Machine-learning estimates, not calculations

| Formula | Symmetry | Case | Method | Remark | Acceptor ionization energy (0/-) [eV] |
|---|---|---|---|---|---|
| C | Fd-3m | Al on C's site next to Li on C's site | estimated hybrid DFT (HSE06) | shallow levels aren't counted | 2.01 |